Approximate values from a learned model for known or invented materials:

Within ML-r²SCAN+rVV10, Cc Ga2Se3(010) on P-4m2 CdZnTe2(100) [zincblende (110)] (remark: this method failed a lab check) is found to have an ideal work of separation (W_sep) of 0.4 J m-2.

the rhombohedral CdCN2(01-12)/orthorhombic PtO2(110) interface was studied in ML-r²SCAN+rVV10 (remark: this method failed a lab check), where its ideal work of separation (W_sep) equals 1.4 J m-2.

Within ML-r²SCAN+rVV10, the MAX-phase Ti2AlN(0001)/tetragonal Ba3TiS5(001) interface (remark: this method failed a lab check) is found to have an ideal work of separation (W_sep) of 1.7 J m-2.

Within ML-r²SCAN+rVV10, the hexagonal CdS(10-10)/hexagonal CaP(10-10) interface (remark: this method failed a lab check) is found to have an ideal work of separation (W_sep) of 1.2 J m-2.

the B2 HoRh(111)/tetragonal ZnGeP2(100) interface was studied in ML-r²SCAN+rVV10 (remark: this method failed a lab check), where its ideal work of separation (W_sep) equals 3.0 J m-2.

Within ML-r²SCAN+rVV10, the hexagonal Nb3Te4(10-10)/rhombohedral GeTe(11-20) interface (remark: this method failed a lab check) is found to have an ideal work of separation (W_sep) of 0.9 J m-2.

the TiO2(110) (P42/mnm)/cubic In2O3(110) interface was studied in ML-r²SCAN+rVV10 (remark: this method failed a lab check), where its ideal work of separation (W_sep) equals 1.3 J m-2.

Within ML-r²SCAN+rVV10, the hexagonal HfB2(0001)/tetragonal YSi2(001) interface (remark: this method failed a lab check) is found to have an ideal work of separation (W_sep) of 4.2 J m-2.

Within ML-r²SCAN+rVV10, P63/mmc Hf(0001) on R-3m RbLuS2(10-11) (remark: this method failed a lab check) is found to have an ideal work of separation (W_sep) of 1.0 J m-2.

the orthorhombic BaPdS2(110)/fluorite ThO2(111) interface was studied in ML-r²SCAN+rVV10 (remark: this method failed a lab check), where its ideal work of separation (W_sep) equals 0.5 J m-2.

Within ML-r²SCAN+rVV10, the cubic CoSi2(110)/A15 Nb3Te(110) interface (remark: this method failed a lab check) is found to have an ideal work of separation (W_sep) of 4.5 J m-2.

Fm-3m SnF3(100) on P63/mmc Zr(0001) was studied in ML-r²SCAN+rVV10 (remark: this method failed a lab check), where its ideal work of separation (W_sep) equals 3.6 J m-2.